Output of a DFT surrogate (not first-principles results).

ML-r2SCAN predicts that La5Y10Sb3Se12 (I-4m2) has an E-modulus of 102 GPa. ML-r2SCAN gives Zr4O5N2 (P1) (absolute temperature 300 K) a heat-capacity-weighted anharmonic linewidth-to-frequency ratio in percent of 2.2. ML-r2SCAN+U gives K2ScMo2O8F (P42/m) an estimated volume deformation potential of the band gap a_V of 0.5 eV. ML-r2SCAN predicts that Sr3Lu4Pd2Ru6C12 (P2/m) has an E-modulus of 172 GPa. ML-r2SCAN gives Cu2TaRhO6 (P4mm) a polaron effective mass m*_p (electron) of 2.2 m_0. ML-r2SCAN gives Sr2Ca2Zn6InPd2 (Cmcm) a 11 component of the elastic stiffness tensor in Voigt notation of 75 GPa. ML-r2SCAN+SOC gives K3Al2H9 (P63/mmc) a spin-splitting energy ΔE (VB) of 0.0 meV. ML-r2SCAN gives PdRhGeO6 (P42nm) a m_e* (∥ ab) of 6 m_0.